Formula & Method & Remark & Young's modulus [GPa] \\
\hline
amorphous W-Ir-Ti-Zr (23 at.% Ir, 12 at.% Ti and 3 at.% Zr, balance W) & ML-DFT (r2SCAN) & a learned potential made the glass; the modulus is about 15% above a fully relaxed glass's & 200 \\
amorphous Ge-B-La-O (cation ratio Ge:B:La = 83:13:4) & ML-r2SCAN+rVV10 & a learned potential made the glass & 44.4 \\